# Values estimated by a neural network for real and hypothetical materials (not first-principles results)

## Hg2SnGeP4 [C222, No. 21], migration of the Sn interstitial, ion charge: 2, path: the easiest
ML-r2SCAN on a learned potential's paths results
Em: 0.65 eV

## fcc elemental ruthenium, single titanium impurity atom
ML-DFT-r2SCAN results
solution energy E_sol (elemental solute reference): -1.47 eV

## Li5Mg5ZrGaRh12 [Cmmm, No. 65]
ML-DFT-r2SCAN results
B0: 130 GPa

## C5H4Sb4Se [P21/c]
ML-r2SCAN+rVV10 results
valence-band hole effective mass: 0.78 m_e

## Sb(0001)/A-type sesquioxide-type La2O3(0001) interface
ML-r2SCAN+rVV10 results
remark: this method failed a lab check
interfacial cleavage energy: 0.31 J m⁻²

## CaC2S2O6F6 (Ca(OTf)2) [C2/c, No. 15]
ML-r2SCAN+rVV10 results
average electron effective mass: 2.02 m_e

## Ca2YGaTe5 [Cmc21], H on Te's site
ML-r2SCAN+rVV10 with HSE06 band edges results
remark: further charges may be stable
(+/0) donor level above the valence band: 0.92 eV

## KZrF5 [P-1, No. 2]
ML-DFT-HSE06 results
predicted band gap: 8.32 eV

## TmAlN2 [P63/m]
ML-DFT-r2SCAN results
high-frequency dielectric constant ε∞ (r2SCAN): 5.23

## YScGaAl [F-43m, No. 216]
ML-DFT-r2SCAN results
intraband plasma frequency: 3.82 eV

## Ti4Zn [Imma, No. 74], (012) surface plane
ML-DFT-PBEsol results
specific surface energy: 2.10 J m⁻²

## Si2Sn7Pd15 [I-43m, No. 217]
ML-DFT-r2SCAN results
predicted band gap: 0.00 eV